Learned estimates of DFT results for real and hypothetical materials (not simulated directly):

We ran ML-DFT-r2SCAN on Mg3 Ni4 Pt18 Sr3 (P4mm) and found that its bare plasma frequency ωpl is 3.33 eV.

We ran ML-r2SCAN+rVV10 on amorphous Ta23.8Zn8.4O67.8 (remark: a learned potential made the glass) and found that its density ρ is 7.40 g/cm³.

When Al1 O4 V1 (I-4) is calculated with ML-DFT-r2SCAN, the ε(0) is 4.43.

When amorphous Ga2Hf2O7 on GaN is calculated with ML-r2SCAN with hybrid band edges (remark: a learned potential made the glass; this method failed a lab check), the CBO (Ga2Hf2O7 relative to GaN) is 1.34 eV.

When O3 Tb2 (R-3c) is calculated with ML-DFT-r2SCAN, the directionally averaged lattice thermal conductivity κl at 300 K for a monoisotopic composition (Peierls–Boltzmann equation, r2SCAN) is 12.5 W/m·K.

We ran ML-DFT-PBEsol on the (101) surface of Mn4NiGe (P4/mmm) and found that its work function φ is 4.21 eV.

We ran ML-DFT-r2SCAN on In2 Ru7 Y4 Zn7 (P-4m2) and found that its bare plasma frequency ωpl is 2.73 eV.

We ran ML-r2SCAN+rVV10 with HSE06 band edges on magnesium at the lanthanum position in Au3 Bi4 La3 (I-43d) (in the growth limit that most favours this defect) (remark: further charges may be stable) and found that its energy of defect formation with the Fermi level at the gap centre is 1.08 eV.